Within ML-hybrid DFT (HSE06), the (31-42) surface of NiSc7Cl12 in R-3 (from the bulk band edges) is found to have an ionization potential of 3.97 eV. The (100) surface of CaHf4N6 in Cmcm (from the bulk band edges) was studied in ML-hybrid DFT (HSE06), where its ionization potential equals 4.40 eV. The (010) surface of SnP2S3OF8 in P21/c (from the bulk band edges) was studied in ML-hybrid DFT (HSE06), where its ionization potential equals 7.89 eV. The (10-14) surface of ZnCN2 (zinc cyanamide) in R-3m (from the bulk band edges) was studied in ML-DFT (r2SCAN), where its ionization potential equals 5.72 eV. The (10-14) surface of Fe2(SeO4)3 in R-3 (from the bulk band edges) was studied in ML-hybrid DFT (HSE06), where its ionization potential equals 9.66 eV. The (10-13) surface of NaLi3SnPbO6 in P-3 (from the bulk band edges) was studied in ML-DFT (r2SCAN), where its ionization potential equals 6.35 eV. The (10-2) surface of Y2OS2 in P21/c (from the bulk band edges) was studied in ML-hybrid DFT (HSE06), where its ionization potential equals 6.15 eV. The (001) surface of SrCd2O3 in C2/m (from the bulk band edges) was studied in ML-hybrid DFT (HSE06), where its ionization potential equals 5.11 eV. Within ML-DFT (r2SCAN), the (10-11) surface of MnSc2TeO8 in P31 (from the bulk band edges) is found to have an ionization potential of 6.97 eV. Within ML-r2SCAN+rVV10, the (100) surface of InP (indium(III) phosphide) in F-43m (from the bulk band edges) is found to have an ionization potential of 4.97 eV. Within ML-hybrid DFT (HSE06), the (11-20) surface of Ca4ZnO5 in R3m (from the bulk band edges) is found to have an ionization potential of 4.68 eV. The (001) surface of Ba4(CN2)N2 in Pnma (from the bulk band edges) was studied in ML-hybrid DFT (HSE06), where its ionization potential equals 1.93 eV. The (11-2) surface of ScAg3P2S8 in Pm (from the bulk band edges) was studied in ML-hybrid DFT (HSE06), where its ionization potential equals 6.51 eV. Within ML-hybrid DFT (HSE06), the (0001) surface of Ca3(TaO4)2 in R-3m (from the bulk band edges) is found to have an ionization potential of 5.64 eV. The (001) surface of SrNb2S6 in P21/c (from the bulk band edges) was studied in ML-DFT (r2SCAN), where its ionization potential equals 5.60 eV. The (110) surface of Li5SbO5 in C2/m (from the bulk band edges) was studied in ML-hybrid DFT (HSE06), where its ionization potential equals 6.58 eV. Within ML-hybrid DFT (HSE06), the (010) surface of Ge2IF3 in Cmcm (from the bulk band edges) is found to have an ionization potential of 6.54 eV. The (001) surface of inverse spinel Mn ferrite in P4122 (from the bulk band edges) was studied in ML-hybrid DFT (HSE06), where its ionization potential equals 5.70 eV. The (-121) surface of Sc5In15Cu3AgS32 in P-1 (from the bulk band edges) was studied in ML-DFT (r2SCAN), where its ionization potential equals 5.73 eV. Within ML-r2SCAN+rVV10, the (10-1) surface of C18H13Br3N2O in P-1 (from the bulk band edges) is found to have an ionization potential of 5.46 eV. The (110) surface of chalcopyrite zinc tin antimonide (from the bulk band edges) was studied in ML-hybrid DFT (HSE06), where its ionization potential equals 4.77 eV. Within ML-r2SCAN+U, the (001) surface of Sr2W3O10 in C2/m (from the bulk band edges) is found to have an ionization potential of 4.73 eV. Within ML-hybrid DFT (HSE06), the (110) surface of Sr15Al3Ga2As9P6 in C2/c (from the bulk band edges) is found to have an ionization potential of 3.70 eV. The (110) surface of CsBiHf2S6 in Pnma (from the bulk band edges) was studied in ML-r2SCAN+rVV10, where its ionization potential equals 5.66 eV.